Estimated by a model fitted to DFT

Q: What does ML-estimated HSE06 give for the Sb_Ge-Be_i pair in Ge-I?
A: The binding energy in the neutral charge state is 0.35 eV.

Task: estimate the ML-estimated HSE06 result for Hf on the Ti sublattice in the first coordination shell of substitutional Zr on the Ti site in rutile TiO2.
Answer: binding energy (positive if they attract) (Hf_Ti(0) + Zr_Ti(0) → Hf_Ti–Zr_Ti(0)) -0.09 eV

Q: What does ML-predicted HSE06 give for the As_Ca-Ge_Ca pair in fluorite CaF2?
A: The binding energy for As_Ca(-1) + Ge_Ca(-2) → As_Ca–Ge_Ca(-3) is 1.5 eV.

Q: What does ML-HSE06 give for the B_C-Li_i pair in 3C-SiC in F-43m?
A: The charge-neutral pair binding energy is 2.49 eV.

Task: estimate the surrogate HSE06 result for Be on the In site next to W replacing an In atom in bixbyite In2O3.
Answer: E_B (neutral) 2.91 eV

Task: estimate the surrogate HSE06 result for the Ge-on-Al substitution with one Ni atom in place of a host Al atom as its nearest neighbour in sapphire (Al2O3).
Answer: binding energy (positive if they attract) (Ge_Al(-1) + Ni_Al(-2) → Ge_Al–Ni_Al(-3)) -0.22 eV

Task: estimate the surrogate HSE06 result for one I atom in place of a host S atom directly beside Nb occupying one Mo site in 2H-MoS2 in P63/mmc.
Answer: reaction energy gain for I_S(+1) + Nb_Mo(-1) → I_S–Nb_Mo(0) 0.56 eV

Task: estimate the estimated HSE06 result for S on the O sublattice and In occupying one O site on neighbouring sites in InGaZnO4 in P2/m (an ordered alloy).
Answer: fixed-charge binding energy (q = -1) 0.69 eV

Q: What does ML-estimated HSE06 give for a single Sn atom replacing Al adjacent to a single O interstitial in wurtzite AlN in P63mc?
A: The stabilization energy of the pair in Sn_Al(-1) + O_i(-2) → Sn_Al–O_i(-3) is -0.12 eV.

Q: What does estimated HSE06 give for O in place of one C atom next to interstitial Na in cubic diamond (C)?
A: The binding energy (positive if they attract) (O_C(0) + Na_i(+1) → O_C–Na_i(+1)) is 1.48 eV.

Task: estimate the ML-estimated HSE06 result for P on O's site next to S on O's site in quartz-type GeO2.
Answer: association energy for P_O(-1) + S_O(0) → P_O–S_O(-1) 0.5 eV

Q: What does ML-predicted HSE06 give for phosphorus on the silicon site next to an extra, interstitial iron atom in silicon?
A: The complex binding energy, P_Si(+1) + Fe_i(0) → P_Si–Fe_i(+1) is -0.01 eV.

Q: What does surrogate HSE06 give for S on O's site next to interstitial Fe in monoclinic HfO2?
A: The charge-conserving binding energy for S_O(0) + Fe_i(+2) → S_O–Fe_i(+2) is 0.68 eV.

Task: estimate the ML-HSE06 result for interstitial H next to interstitial Li in α-quartz SiO2.
Answer: binding energy evaluated at mid-gap -0.56 eV

Q: What does surrogate HSE06 give for Be on Zr's site next to C on O's site in monoclinic ZrO2?
A: The binding energy evaluated at mid-gap is 4.51 eV.

Task: estimate the ML-predicted HSE06 result for the first-neighbour pair formed by Nb substituting for Cd and the Cl_i defect in zinc-blende CdTe.
Answer: complex binding energy for total charge +2 0.04 eV

Q: What does ML-HSE06 give for Se on O's site next to interstitial Li in β-Ga2O3?
A: The binding energy (positive if they attract) (Se_O(+4) + Li_i(+1) → Se_O–Li_i(+5)) is -0.93 eV.

Task: estimate the ML-HSE06 result for one Fe atom in an interstitial position and one Y atom in place of a host Ga atom side by side in wurtzite GaN in P63mc.
Answer: binding energy for Y_Ga(0) + Fe_i(+2) → Y_Ga–Fe_i(+2) 0.28 eV

Q: What does ML-predicted HSE06 give for a complex of Nb replacing an In atom and Ti replacing an In atom in zinc-blende InP in F-43m?
A: The pair binding energy for a Fermi level at mid-gap is -0.27 eV.

Q: What does surrogate HSE06 give for Cu at a site normally held by Zr next to one Ca atom in place of a host Zr atom in HfZrO4 in Pc (an ordered alloy)?
A: The binding energy (positive if they attract) (Ca_Zr(0) + Cu_Zr(-1) → Ca_Zr–Cu_Zr(-1)) is 1.2 eV.

Task: estimate the estimated HSE06 result for a nearest-neighbor pair of a Mg_Si substitution and a K_Si substitution in beta-Si3N4.
Answer: pair binding energy (K_Si(+1) + Mg_Si(0) + h⁺ → K_Si–Mg_Si(+2)) 2.44 eV

Task: estimate the estimated HSE06 result for Ge on Ga's site next to interstitial Ni in zinc-blende GaAs in F-43m.
Answer: charge-conserving binding energy for Ge_Ga(+1) + Ni_i(0) → Ge_Ga–Ni_i(+1) 0.06 eV

Task: estimate the ML-predicted HSE06 result for Fe on Zn's site next to In on Zn's site in zinc-blende ZnS.
Answer: reaction energy gain for Fe_Zn(0) + In_Zn(0) → Fe_Zn–In_Zn(0) 0.37 eV

Task: estimate the estimated HSE06 result for Bi on Ge's site next to a vacancy of Si in zinc-blende SiGe (an ordered alloy).
Answer: binding energy in the neutral charge state 2.01 eV